Estimated by a model fitted to DFT

{"compound": "alpha-quartz SiO2", "space_group": "P3221", "system": "Sc on Si's site next to a vacancy of Si", "method": "estimated HSE06 hybrid DFT", "remark": "shallow levels aren't counted", "(5-/3-) transition level above the valence band [eV]": 6.27}
{"compound": "hexagonal boron nitride", "system": "F-C pair (F_i–C_i)", "method": "estimated HSE06 hybrid DFT", "binding energy Eb (energy released on pairing) for C_i× + F_i′ -> (C_i–F_i)′ [eV]": 1.43}
{"compound": "HZO", "space_group": "Pc", "system": "Ta-Ta pair (Ta_Hf–Ta_Hf), ordered alloy phase", "method": "surrogate HSE06 hybrid DFT", "binding energy Eb (energy released on pairing) for neutral pair from neutral constituents [eV]": 0.23}
{"compound": "monoclinic hafnium oxide", "system": "N-Lu pair (N_O–Lu_Hf)", "method": "estimated HSE06 hybrid DFT", "binding energy Eb (energy released on pairing) for Lu_Hf′ + N_O•• -> (Lu_Hf–N_O)• [eV]": 0.68}
{"compound": "4H-silicon carbide", "space_group": "P6_3mc", "system": "S-S pair (S_C–S_C)", "method": "ML-HSE06 hybrid DFT", "binding energy Eb (energy released on pairing) for S_C× + S_C× -> (S_C–S_C)× [eV]": 0.27}
{"compound": "IGZO", "space_group": "P2/m", "system": "Ta-Cd pair (Ta_In–Cd_Ga), ordered alloy phase", "method": "ML-estimated HSE06 hybrid DFT", "binding energy Eb (energy released on pairing) for Cd_Ga× + Ta_In•• -> (Cd_Ga–Ta_In)•• [eV]": 0.23}
{"compound": "2H-molybdenum disulfide", "system": "Zn-Se pair (Zn_Mo–Se_S)", "method": "ML-predicted HSE06 hybrid DFT", "binding energy Eb (energy released on pairing) for p-type limit, EF = Ev [eV]": 0.19}
{"compound": "rutile SnO2", "space_group": "P42/mnm", "system": "Cu on Sn's site next to Se on O's site", "method": "ML-estimated HSE06 hybrid DFT", "binding energy Eb (energy released on pairing) for Cu_Sn′ + Se_O× -> (Cu_Sn–Se_O)′ [eV]": 2.32}
{"compound": "beta-silicon nitride", "system": "Sn-Al pair (Sn_Si–Al_Si)", "method": "surrogate HSE06 hybrid DFT", "binding energy Eb (energy released on pairing) for EF = Ev + Eg/2 [eV]": -0.09}
{"compound": "fluorite-type calcium fluoride", "space_group": "Fm-3m", "system": "diffusion of interstitial Ge, q=+2", "method": "ML-estimated HSE06 hybrid DFT", "migration barrier [eV]": 1.64}
{"compound": "alpha-Al2O3", "space_group": "R-3c", "system": "Be on Al's site next to interstitial F", "method": "ML-estimated HSE06 hybrid DFT", "binding energy Eb (energy released on pairing) for Be_Al• + F_i× -> (Be_Al–F_i)• [eV]": 1.33}
{"compound": "zinc-blende indium phosphide", "system": "Sr-Fe pair (Sr_In–Fe_In)", "method": "surrogate HSE06 hybrid DFT", "remark": "shallow levels aren't counted", "(2-/-) double acceptor level above the valence band [eV]": 1.06}
{"compound": "sinoite (disilicon dinitride oxide)", "system": "In-Cl pair (In_Si–Cl_N)", "method": "surrogate HSE06 hybrid DFT", "remark": "shallow levels aren't counted", "(-/+) transition level below the conduction band [eV]": 2.25}
{"compound": "diamond cubic Si", "space_group": "Fd-3m", "system": "Ge on Si's site next to a vacancy of Si", "method": "surrogate HSE06 hybrid DFT", "binding energy Eb (energy released on pairing) for Ge_Si× + V_Si′′ -> (Ge_Si–V_Si)′′ [eV]": 0.39}
{"compound": "wurtzite ZnO", "space_group": "P63mc", "system": "Ge on Zn's site next to interstitial C", "method": "surrogate HSE06 hybrid DFT", "remark": "shallow levels aren't counted", "(0/+) donor level above the valence band [eV]": 2.19}
{"compound": "tetragonal zirconia", "space_group": "P4_2/nmc", "system": "diffusion of interstitial Ge, q=+4", "method": "surrogate r2SCAN meta-GGA", "migration barrier [eV]": 2.32}